Estimated by a model fitted to DFT

[ML-estimated r2SCAN+rVV10] tetragonal CuAl2(101) on top of cubic Na2S(111) (remark: this method failed a lab check: work of separation): work per unit area to separate the interface into two free surfaces = 0.52 J/m²